| Compound | Space group | Case | Method | Remark | Result |
|---|---|---|---|---|---|
| C | P6_3/mmc, #194 | dilute Li impurity | ML-r²SCAN+rVV10 | - | heat of solution with respect to the pure elemental solute 4.6 eV |
| AlGaN2 (10-10) contacted by PdSi | - | - | ML-r2SCAN meta-GGA | - | specific interfacial energy 1.3 J m⁻² |
| Cs3La4HfSi3BiO18 | P21/c | - | ML-r2SCAN meta-GGA | - | optical permittivity ε_opt 3.5 |
| crystalline Zr3Mo on HfO2 | - | - | ML-r2SCAN meta-GGA | a learned potential made the glass | work per unit area to separate the interface without relaxation 3.7 J m⁻² |
| amorphous S25Se75 | - | - | ML-r²SCAN+D3 | a learned potential made the glass | estimated E_gap (excl. tail states) 1.8 eV |
| NaNO3 (11-20)/Ge (110) heterostructure, lattice match 3 | - | - | ML-r²SCAN+rVV10 with HSE06 band edges | - | valence band lineup (NaNO3 measured from Ge) -4.5 eV |
| Mg3Pd4Sb | R-3m | (0001) surface | ML-RPBE | - | H adsorption energy (RPBE) -0.1 eV |
| Ce4OsI3Br2 | C2/m, #12 | - | ML-HSE06 hybrid DFT | - | estimated energy band gap 0.0 eV |
| amorphous Ga33Ta3S64 | - | - | ML-r²SCAN+rVV10 | a learned potential made the glass | modulus of elasticity 35 GPa |
| Sb10Se87Sn3 glass | - | - | ML-r²SCAN+rVV10 | a learned potential made the glass | formation energy E_f 0.0 eV/atom |
| LiI (110)/KCl (100) heterostructure | - | - | ML-r²SCAN+rVV10 with HSE06 band edges | - | valence band lineup (LiI measured from KCl) 2.1 eV |
| Pt3Sn (111)/single-layer PbI2 | - | - | ML-r²SCAN+rVV10 | - | energy per unit area to separate the interface into unrelaxed slabs 0.3 J m⁻² |
| Mg6Ge2Si | Immm, #71 | - | ML-r2SCAN meta-GGA | - | static k value 20 |
| P21/c MoO2(100) on P63/mmc BN(0001) | - | - | ML-r²SCAN+rVV10 | this method failed a lab check | work per unit area to separate the interface into two free surfaces 0.4 J m⁻² |
| Ag2Pt3Sn2 | C2/m, #12 | - | ML-r2SCAN meta-GGA | - | ħω_p 5.6 eV |
| Ta0.76Y0.13Si0.11O2.315 glass | - | - | ML-r²SCAN+rVV10 | a learned potential made the glass | formation energy E_f -3.1 eV/atom |
| In2O3-MgO-SiO2 glass (25.4 mol% MgO and 15.9 mol% SiO2, balance In2O3) | - | - | ML-r²SCAN+rVV10 | a learned potential made the glass | formation energy E_f -2.1 eV/atom |
| As2O5 | P2_1/c, #14 | - | ML-r²SCAN+rVV10 | - | average electron effective mass 0.4 mₑ |
| interface of Ge with Ge0.34375Si0.65625 (substrate: Si0.46875Ge0.53125(001)) | - | - | ML-HSE06 + SOC | this method failed a lab check | valence band lineup (Ge measured from Si0.65625Ge0.34375) 0.6 eV |
| hexagonal MoS2 (0001)/cubic SrSb2O6 (111) heterostructure | - | - | ML-r²SCAN+rVV10 with HSE06 band edges | - | valence band lineup (MoS2 measured from SrSb2O6) 2.5 eV |
| Ca8In5Pd12Pt35 | Amm2, #38 | - | ML-DFT (PBEsol) | - | estimated energy band gap 0.0 eV |
| MnSe | F-43m | - | ML-r²SCAN, quasi-harmonic to first order | - | r2SCAN-calculated average linear thermal expansivity at room temperature 3 ×10⁻⁶ K⁻¹ |
| hexagonal GaN (10-10) covered by AuSn (10-11) | - | - | ML-r²SCAN+rVV10 with HSE06 band edges | this method failed a lab check | electron Schottky barrier 1.2 eV |
| GeC | F-43m, #216 | Ge-on-C antisite defect | ML-HSE06 hybrid DFT | further charges may be stable | donor level (+1/0) above E_v 0.3 eV |